Neither calculated nor measured, every value below is a machine-learned model's estimate of what the named method would find. Some random noise has been added.

Based on surrogate hybrid DFT (HSE06), the pair binding energy (energy released on pairing) for neutral defects for interstitial Ni next to interstitial Sc in diamond cubic Si (Fd-3m) is estimated at 1.13 eV.
Surrogate hybrid DFT (HSE06) predicts the binding energy (positive if they attract) (between neutral defects) for a B atom occupying a Si lattice site paired with a Re atom occupying a Ge lattice site in zinc-blende GeSi (compositionally ordered alloy) to be 0.42 eV.
For a system consisting of a complex of a sulfur interstitial and an arsenic atom occupying a silicon lattice site in zinc-blende SiGe (an ordered alloy), the surrogate hybrid DFT (HSE06) pairing energy (neutral defects, positive = bound) is 0.87 eV.
In the surrogate hybrid DFT (HSE06) description of Cu on Si's site next to Ni on Si's site in zinc-blende SiGe (F-43m, an ordered alloy), the pair binding energy (neutral defects, positive = bound) is 0.57 eV.
As for the C_Si-F_i associate in zincblende Si0.5Ge0.5 (ordered alloy structure), the pair binding energy (positive = bound) for neutral pair from neutral constituents with surrogate hybrid DFT (HSE06) comes out at 0.4 eV.
For a system consisting of a vacant site bordered by one N and three Ga in substitutional positions in germanium (remark: all defects neutral), the surrogate hybrid DFT (HSE06) cumulative binding energy is about 3.05 eV.
[surrogate hybrid DFT (HSE06)] The E$_b$ for neutral pair from neutral constituents (positive means attraction) for substitutional vanadium neighboring an interstitial H atom in diamond cubic Si is about 1.8 eV.
